# ML estimates for real and hypothetical materials (not calculations)

| Compound | Space group | Theory | Modulus of rigidity (G) [GPa] |
|---|---|---|---|
| Ti3Mg3PtAuAl | P-6 | ML-r2SCAN | 49 |